{"formula": "Na8HfTi2Se2O14", "sg": "Cmcm", "xc": "ML-r2SCAN meta-GGA", "predicted dE_g/d ln V [eV]": -0.32}
{"formula": "AlSnF5", "sg": "C2/c", "xc": "ML-r2SCAN meta-GGA", "predicted dE_g/d ln V [eV]": 0.03}